Estimates, from a fitted model

Columns: ML-estimated polycrystalline bulk modulus [GPa]; ML-estimated heat of formation [eV/atom]; ML-estimated thermal conductivity κ [W/(m K)]; ML-estimated melting point [K]; ML-estimated volume per atom V₀ [Å³]
Na2Mg5Sn3 | 34.6 -0.29 2.14 943 26.1
Sr(ClO)2 | 32.4 -1.5 1.29 716 19.30
K2Co2O3 | 48.6 -1.4 2.75 1286 17.37
Ge₀.₉Pb₀.₁ | 71 0.04 4.38 835 23.9
Y-Co-Ru compound YCoRu | 137 -0.27 10.9 1508 16.72
samarium thulium sulfide (Sm₀.₉₈Tm₀.₀₂S) | 59 -2.3 15.5 2417 23.1
zirconium nitride (Zr₂N) | 164 -1.4 27.8 2592 16.03
iridium tin selenide (IrSn₀.₃₇Se₁.₆₃) | 131 -0.43 4.33 1490 19.33